Machine-learning estimates for real and hypothetical materials:

| crystal | symmetry | theory | result |
|---|---|---|---|
| Ta2Ti8Al8PPd6 | F-43m | ML-r²SCAN | intraband plasma frequency 1.34 eV |
| La4CoCu2 | C2/m | ML-r²SCAN | intraband plasma frequency 2.75 eV |
| SrCa4NiAg5 | P-6m2 | ML-r²SCAN | intraband plasma frequency 3.90 eV |
| ordered Ba0.5Sr0.5Au | Amm2 | ML-r²SCAN | intraband plasma frequency 3.92 eV |
| Ba8SrPt4 | C2/m | ML-r²SCAN | intraband plasma frequency 1.78 eV |
| BaScNiPt2W | P-3m1 | ML-r²SCAN | intraband plasma frequency 3.31 eV |
| Ta3SnMo6Se6S8 | P-3m1 | ML-r²SCAN | intraband plasma frequency 1.70 eV |
| Ba6Al2Zn2Cu9Pd2 | P1 | ML-r²SCAN | ħω_p (r²SCAN) 2.54 eV |